{"formula": "Cs₆ZnS₄", "sg": "P6₃mc", "xc": "ML-r2SCAN", "r2SCAN electronic dielectric constant": 3.72}
{"formula": "Zr₁₈BiP₁₄C", "sg": "Fm3̄m", "xc": "ML-r2SCAN", "shear modulus of elasticity [GPa]": 77}
{"formula": "Sr₂NiHfO₆", "sg": "Fm3̄m", "case": "Br(O) defect", "xc": "ML-r²SCAN with HSE06 band edges", "remark": "further charges may be stable", "charge-state transition level (0/+) referenced to the VBM [eV]": 1.88}
{"formula": "Ba2As2P4O17", "sg": "P4mm", "xc": "ML-r²SCAN+U", "estimated band-gap energy [eV]": 3.64}
{"formula": "Co(0001)/1L-GaSe contact", "xc": "ML-r²SCAN+rVV10", "work of adhesion W_adh for rigid separation [J m-2]": 0.81}
{"formula": "Hf₂Ti₃GeO₁₂", "sg": "Cmm2", "xc": "ML-r2SCAN", "bulk elastic modulus [GPa]": 225}
{"formula": "TiCr₃", "sg": "Immm", "xc": "ML-r2SCAN", "room-temperature resistivity [uOhm cm]": 23.3}
{"formula": "KTbMo₂O₈", "sg": "Pbcn", "xc": "ML-HSE06", "ε_∞": 3.20}
{"formula": "amorphous Ta48Hf43Zr9 oxide", "xc": "ML-r²SCAN+rVV10", "remark": "a learned potential made the glass", "ΔE_form [eV per atom]": -3.36}
{"formula": "NiLa on a-SiO₂", "xc": "ML-r2SCAN", "remark": "a learned potential made the glass; this method failed a lab check", "metal gate effective work function [eV]": 3.01}
{"formula": "TiCoSb(110) on top of CuBr(100)", "xc": "ML-r²SCAN+rVV10 with HSE06 band edges", "valence-band offset (film minus the substrate) [eV]": 0.40}
{"formula": "AgGaTeSe", "sg": "Cc", "case": "Mg(Ga) defect, in the growth environment that most promotes this defect", "xc": "ML-r²SCAN+rVV10 with HSE06 band edges", "remark": "further charges may be stable", "defect formation energy E^f for a mid-gap Fermi level [eV]": 0.55}